# Output of a DFT surrogate for possibly hypothetical materials (not first-principles results)

We ran ML-r2SCAN+rVV10 on AlNa<sub>2</sub>RbSe<sub>3</sub> (space group Pmmn, orthorhombic) and found that its predicted bandgap is 2.82 eV. We ran ML-r2SCAN+rVV10 on C<sub>2</sub>H<sub>18</sub>MgSr<sub>2</sub>O<sub>12</sub>S<sub>2</sub> (space group P-1, triclinic) and found that its predicted bandgap is 4.58 eV.